Machine-learning estimates, not calculations

A vacancy–vacancy defect pair (V_Si–V_N) in beta-Si3N4 was studied in ML-predicted HSE, where its binding energy E_b for V_N⁺¹ + V_Si⁰ + h⁺ → (V_N–V_Si)⁺² (energy released on pairing) equals 3.88 eV.
Within ML-estimated HSE, a Mg–Lu defect pair (Mg_Al–Lu_Al) in rhombohedral LaAlO3 in R-3c, rhombohedral is found to have a binding energy E_b for Lu_Al⁺¹ + Mg_Al⁺¹ → (Lu_Al–Mg_Al)⁺² (energy released on pairing) of 0.31 eV.
Within ML-estimated HSE, a vacancy–In defect pair (V_C–In_C) in 4H-SiC in P6_3mc, hexagonal is found to have a binding energy E_b for neutral defects (energy released on pairing) of 2.89 eV.
Within ML-predicted HSE, a Li–Ti defect pair (Li_i–Ti_Mo) in molybdenite (MoS2) in P6_3/mmc, hexagonal is found to have a binding energy E_b for Ti_Mo⁻² + Li_i⁺¹ → (Ti_Mo–Li_i)⁻¹ (energy released on pairing) of 0.91 eV.
Ag on Hf's site next to Lu on Hf's site in HfZrO4 in Pc (an ordered alloy) was studied in surrogate HSE, where its binding energy E_b for Ag_Hf⁰ + Lu_Hf⁰ → (Ag_Hf–Lu_Hf)⁰ (energy released on pairing) equals 0.81 eV.
A Mn–Lu defect pair (Mn_i–Lu_Hf) in monoclinic HfO2 was studied in ML-estimated HSE, where its binding energy E_b for Lu_Hf⁻¹ + Mn_i⁰ → (Lu_Hf–Mn_i)⁻¹ (energy released on pairing) equals 0.16 eV.
Within ML-estimated HSE, a Li–Zr defect pair (Li_i–Zr_Ga) in β-Ga2O3 in C2/m, monoclinic is found to have a binding energy E_b for neutral defects (energy released on pairing) of -0.39 eV.
A vacancy–Be defect pair (V_O–Be_Mg) in rock-salt MgO was studied in ML-predicted HSE, where its binding energy E_b for Be_Mg⁰ + V_O⁰ → (Be_Mg–V_O)⁰ (energy released on pairing) equals 0.21 eV.
Within ML-predicted HSE, Be on Al's site next to Y on Al's site in alpha-Al2O3 in R-3c is found to have a binding energy E_b for neutral defects (energy released on pairing) of 0.51 eV.
An Y–Mg defect pair (Y_Hf–Mg_Hf) in zircon-type HfSiO4 was studied in estimated HSE, where its binding energy E_b for Mg_Hf⁰ + Y_Hf⁻¹ → (Mg_Hf–Y_Hf)⁻¹ (energy released on pairing) equals 0.26 eV.
Within ML-HSE, Sb on Y's site next to Sc on Y's site in cubic Y2O3 in Ia-3 is found to have a binding energy E_b for Sb_Y⁻² + Sc_Y⁰ → (Sb_Y–Sc_Y)⁻² (energy released on pairing) of 0.25 eV.
Within ML-predicted HSE, a Sn–Se defect pair (Sn_Si–Se_O) in alpha-quartz SiO2 is found to have a binding energy E_b for Se_O⁰ + Sn_Si⁰ → (Se_O–Sn_Si)⁰ (energy released on pairing) of 0.57 eV.
Within ML-predicted HSE, a S–I defect pair (S_N–I_N) in wurtzite AlN is found to have a binding energy E_b for I_N⁺² + S_N⁺¹ → (I_N–S_N)⁺³ (energy released on pairing) of -0.85 eV.
Within estimated HSE, Ge on C's site next to interstitial Be in C in Fd-3m is found to have a binding energy E_b for Ge_C⁰ + Be_i⁺¹ → (Ge_C–Be_i)⁺¹ (energy released on pairing) of -0.12 eV.
Within ML-estimated HSE, a Cl–La defect pair (Cl_i–La_Ga) in CuAu-I ordered InGaAs2 in P-4m2, tetragonal (ordered alloy) is found to have a binding energy E_b for La_Ga⁰ + Cl_i⁺¹ → (La_Ga–Cl_i)⁺¹ (energy released on pairing) of 0.33 eV.
Within estimated HSE, a Li–Ba defect pair (Li_Ga–Ba_Ga) in InGaZnO4 in P2/m, monoclinic (ordered alloy) is found to have a binding energy E_b for Ba_Ga⁺¹ + Li_Ga⁻¹ → (Ba_Ga–Li_Ga)⁰ (energy released on pairing) of 1.6 eV.
Within surrogate HSE, As on B's site next to Nb on B's site in cubic BAs in F-43m is found to have a binding energy E_b for As_B⁰ + Nb_B⁰ → (As_B–Nb_B)⁰ (energy released on pairing) of 0.43 eV.
Cu on Zn's site next to interstitial Cr in wurtzite ZnO in P63mc was studied in ML-estimated HSE, where its binding energy E_b for Cu_Zn⁰ + Cr_i⁺¹ → (Cu_Zn–Cr_i)⁺¹ (energy released on pairing) equals 0.93 eV.
A H–Sr defect pair (H_i–Sr_Ga) in wurtzite GaN in P6_3mc, hexagonal was studied in ML-HSE, where its binding energy E_b for Fermi energy at mid-gap (energy released on pairing) equals 1.46 eV.
Within ML-predicted HSE, a Si–Pt defect pair (Si_i–Pt_Si) in Si-I is found to have a binding energy E_b for neutral defects (energy released on pairing) of 2.51 eV.
A N–S defect pair (N_i–S_Ge) in diamond-cubic Ge in Fd-3m, cubic was studied in ML-HSE, where its binding energy E_b for neutral defects (energy released on pairing) equals 1.42 eV.
An Al–Ag defect pair (Al_Ti–Ag_Ti) in rutile TiO2 in P4_2/mnm, tetragonal was studied in ML-predicted HSE, where its binding energy E_b for neutral defects (energy released on pairing) equals 0.68 eV.
A Na–vacancy defect pair (Na_i–V_In) in bixbyite In2O3 in Ia-3, cubic was studied in estimated HSE, where its binding energy E_b for neutral defects (energy released on pairing) equals 1.73 eV.
O on P's site next to interstitial Be in zinc-blende GaP in F-43m was studied in ML-predicted HSE, where its binding energy E_b for neutral defects (energy released on pairing) equals 1.2 eV.
An interstitial vanadium atom next to Si at the Te position in sphalerite ZnTe was studied in ML-predicted HSE, where its binding energy E_b for Si_Te⁻² + vanadium_i⁺² → (Si_Te–vanadium_i)⁰ (energy released on pairing) equals 1.79 eV.
Within ML-predicted HSE, Ga on O's site next to Si on Sn's site in alpha-SnO in P4/nmm is found to have a binding energy E_b for Ga_O⁺³ + Si_Sn⁰ → (Ga_O–Si_Sn)⁺³ (energy released on pairing) of 0.85 eV.
Within ML-estimated HSE, a H–Cu defect pair (H_i–Cu_W) in 2H-WS2 is found to have a binding energy E_b for Cu_W⁻² + H_i⁺¹ → (Cu_W–H_i)⁻¹ (energy released on pairing) of 1.7 eV.
W at the Ge position next to vanadium at the Si position in zinc-blende SiGe in F-43m, cubic (ordered alloy) was studied in surrogate HSE, where its binding energy E_b for vanadium_Si⁻¹ + W_Ge⁺¹ → (vanadium_Si–W_Ge)⁰ (energy released on pairing) equals 0.95 eV.
O on Zr's site next to interstitial K in monoclinic ZrO2 in P21/c was studied in surrogate HSE, where its binding energy E_b for O_Zr⁻¹ + K_i⁺¹ → (O_Zr–K_i)⁰ (energy released on pairing) equals 1.47 eV.
Within ML-HSE, a C–Mg defect pair (C_i–Mg_Sn) in rutile SnO2 in P4_2/mnm, tetragonal is found to have a binding energy E_b for Fermi energy at the conduction band edge (energy released on pairing) of 2.37 eV.
Within surrogate HSE, a Sr–Mg defect pair (Sr_Ga–Mg_Ga) in zinc-blende GaSb is found to have a binding energy E_b for Fermi energy at the valence band edge (energy released on pairing) of 0.06 eV.
A H–Sn defect pair (H_i–Sn_Ge) in argutite (GeO2) was studied in ML-estimated HSE, where its binding energy E_b for Fermi energy at mid-gap (energy released on pairing) equals 0.01 eV.